Estimates for ideal, clean interfaces

surrogate r2SCAN+rVV10 gives Fm-3m ZrB12(100) on Pnnm NiSb2(010) a W_sep of 1.44 J/m2.
surrogate r2SCAN+rVV10 gives cubic TaN(100) on top of CaCd2P2(0001) (remark: this method failed a lab check: work of separation) a W_sep of 0.97 J/m2.
surrogate r2SCAN+rVV10 predicts that SrPd2(100) on top of KMgF3(110) (remark: this method failed a lab check: work of separation) has a W_sep of 0.72 J/m2.
surrogate r2SCAN+rVV10 predicts that HfTe5(010) on top of CaAgP(10-10) (remark: this method failed a lab check: work of separation) has a W_sep of 0.76 J/m2.
surrogate r2SCAN+rVV10 predicts that Ce(001) on B-ended AlB2(0001) (aluminium diboride structure) (remark: this method has passed no lab check, and failed one on pairs that react) has a W_sep of 3.86 J/m2.
surrogate r2SCAN+rVV10 predicts that PdHg(101) on top of ScPO4(110) (remark: this method failed a lab check: work of separation) has a W_sep of 0.43 J/m2.
surrogate r2SCAN+rVV10 gives Zr3AlN(010) on top of MgF2(110) (remark: this method failed a lab check: work of separation) a W_sep of 1.18 J/m2.
surrogate r2SCAN+rVV10 gives CoPt(101) on top of TbHg(111) a W_sep of 3.37 J/m2.